Approximate values: calculated results with some random noise added.

In this work, the electron SBH shift for Sb substituting for Si in atomic plane 1 of the interface between amorphous Ti0.50(Si,Ge)0.50 and Si0.5Ge0.5 (site 1, coordinated by 3 Ge and 1 Si, sample 15) at the approximate r2SCAN (Ansatz, unrelaxed) level is about -0.37 eV.
Approximate DFT-r2SCAN puts the upper bound on the migration barrier in the (1 0 0) plane for boron hopping between interstitial positions in orthorhombic disilicon dinitride oxide (q=+3) at about 2.26 eV.
Approximate DFT-HSE06 predicts the metastable E_CBM - E(1+/0) for Cl on O's site next to interstitial F in monoclinic ZrO2 (P21/c) to be about 4.30 eV.
The predicted energy of segregation from the bulk for Sb_Ge at the a-Ti0.50Ge0.50/Ge contact (plane 5, site 1, 4 Ge neighbours, sample 1), using approximate r2SCAN (VASP, relaxed, k points: 4, spin orbit: False), is about -0.07 eV.
Note that the approximate r2SCAN+rVV10 with HSE06 band edges conduction band lineup (SnSe2 measured from ZrSe2) for a bilayer with SnSe2 on top of ZrSe2 is -0.19 eV.
Estimated energy with respect to the main interfacial site when replacing Ge in the germanium interior for an interfacial Pb_Ge or Pb_Si defect in the Ge/Si(001) heterostructure (1.69×10¹⁴ per cm²) (approximate DFT-HSE06): about 0.06 eV.
Estimated upper bound on the migration barrier in the (1 0 0) plane for Sr migration by the vacancy mechanism in ZrO2 (P21/c, monoclinic, on Zr's site, paired with a vacancy of Zr, charge -6) (remark: The guest and the vacancy have formal charges of one sign, so they may repel, and be kept together only by the definition) (approximate DFT-r2SCAN): about 3.7 eV.
Our approximate r2SCAN+rVV10 with HSE06 band edges estimate of the φ_Bn for a FeNi(100) (P4/mmm)/Cu2O(110) (Pn-3m) stack (remark: this method failed a lab check: a barrier's change between two metals on one substrate) is 0.6 eV.
